Approximate values from a learned model for known or invented materials

ML-r²SCAN+rVV10 run on S5Sb2Si in C2, No. 5 finished: mean electron effective mass = 0.60 m_e
ML-DFT-r2SCAN run on CN2Nd2S2 in P-3m1, No. 164 finished: mean electron effective mass = 0.92 m_e
ML-DFT-r2SCAN run on AgO12Sr4Ta3 in P3m1, No. 156 finished: mean electron effective mass = 1.03 m_e
ML-r²SCAN+rVV10 run on Cl2H6N2Sr in C2/m, No. 12 finished: mean electron effective mass = 0.46 m_e
ML-DFT-r2SCAN run on MoO8P2Si in C2/c, No. 15 finished: mean electron effective mass = 9.5 m_e
ML-DFT-r2SCAN run on NbSN in C2/m finished: mean electron effective mass = 0.84 m_e
ML-DFT-r2SCAN run on Pb3(BO3)2 in C2/m finished: mean electron effective mass = 0.69 m_e
ML-DFT-r2SCAN run on Ag5ClF4 in I4/m, No. 87 finished: mean electron effective mass = 0.39 m_e